ML-r2SCAN predicts that P-doped Al at 500 K has a free energy of segregation to grain boundaries of -0.60 eV. ML-r2SCAN+rVV10 gives hexagonal Cl6 H1 Mg2 S1 Tl3 [No. 186] a hole mass of 1.69 m_e.